ML estimates for materials that may not exist:

With ML-r2SCAN meta-GGA, we obtain for CsReF8 (#129) a hole effective mass mh* of 24.4 m_e.
With ML-r2SCAN+rVV10, we obtain for Zr2Mn2Se3S3 (Cc) a hole effective mass mh* of 1.40 m_e.
Calculations on BaPb2F6 (#166) with ML-r2SCAN meta-GGA yield a hole effective mass mh* of 5.2 m_e.
With ML-r2SCAN+U, we obtain for Ti5W7O20(PO4)8 (#5) a hole effective mass mh* of 10.8 m_e.
With ML-r2SCAN meta-GGA, we obtain for AlGaBi2O6 (#121) a hole effective mass mh* of 1.40 m_e.
Calculations on Mg2OS (#123) with ML-r2SCAN meta-GGA yield a hole effective mass mh* of 1.02 m_e.
With ML-r2SCAN+U, we obtain for Mg2AlNbO6 (#146) a hole effective mass mh* of 3.15 m_e.
With ML-r2SCAN meta-GGA, we obtain for Na2BSO4F3 (#2) a hole effective mass mh* of 22.3 m_e.
Calculations on Nd2NiO4 (Cmce) with ML-r2SCAN+U yield a hole effective mass mh* of 1.06 m_e.
With ML-r2SCAN+rVV10, we obtain for C6H20N6O8Pd (#2) a hole effective mass mh* of 16.1 m_e.
Calculations on AgTmSnS3 (Pnma) with ML-r2SCAN meta-GGA yield a hole effective mass mh* of 0.93 m_e.
With ML-r2SCAN meta-GGA, we obtain for CsLiBaP2O7 (#14) a hole effective mass mh* of 12.8 m_e.
Calculations on N16H11BrO2 (#2) with ML-r2SCAN+rVV10 yield a hole effective mass mh* of 13.9 m_e.
With ML-r2SCAN+rVV10, we obtain for C9H12INO3S (P-1) a hole effective mass mh* of 7.6 m_e.
Calculations on Ba2NH (P-3m1) with ML-r2SCAN+rVV10 yield a hole effective mass mh* of 1.53 m_e.
With ML-r2SCAN+rVV10, we obtain for BaCa2Sb2 (P-3m1) a hole effective mass mh* of 1.13 m_e.
Calculations on brownmillerite La2Co2O5 with ML-r2SCAN+U yield a hole effective mass mh* of 3.3 m_e.
Calculations on KLu2CuS4 (#63) with ML-r2SCAN meta-GGA yield a hole effective mass mh* of 0.90 m_e.
With ML-r2SCAN+rVV10, we obtain for (C6Br8O4)Cl2 (#12) a hole effective mass mh* of 3.8 m_e.
Calculations on Fr2CaI2Cl2 (I4/mmm) with ML-r2SCAN+rVV10 yield a hole effective mass mh* of 2.91 m_e.
Calculations on Cs15CuSn2Ge4Au2 (#2) with ML-r2SCAN+rVV10 yield a hole effective mass mh* of 2.92 m_e.
Calculations on CaAg2SnBr6 (#107) with ML-r2SCAN+rVV10 yield a hole effective mass mh* of 0.88 m_e.
Calculations on NaTlBe2F6 (#15) with ML-r2SCAN meta-GGA yield a hole effective mass mh* of 4.9 m_e.
Calculations on C12H12CdF2N2 (#15) with ML-r2SCAN+rVV10 yield a hole effective mass mh* of 5.4 m_e.
With ML-r2SCAN+rVV10, we obtain for Tl2YSb4O12Cl (Cm) a hole effective mass mh* of 1.88 m_e.
Calculations on CaZrSe3 (#62) with ML-r2SCAN+rVV10 yield a hole effective mass mh* of 0.52 m_e.
With ML-r2SCAN+U, we obtain for Sr3FeNb2O9 (#2) a hole effective mass mh* of 8.7 m_e.
Calculations on Ge2TeS6 (#14) with ML-r2SCAN+rVV10 yield a hole effective mass mh* of 1.77 m_e.
Calculations on C3H2KN5O5 (#14) with ML-r2SCAN+rVV10 yield a hole effective mass mh* of 15.8 m_e.
Calculations on NaGaP (#12) with ML-r2SCAN meta-GGA yield a hole effective mass mh* of 0.59 m_e.
Calculations on KSr(HPO4)(H2PO4)·H2O (#2) with ML-r2SCAN meta-GGA yield a hole effective mass mh* of 18.7 m_e.
Calculations on Ca4HfThTi16O40 (P21/c) with ML-r2SCAN meta-GGA yield a hole effective mass mh* of 7.1 m_e.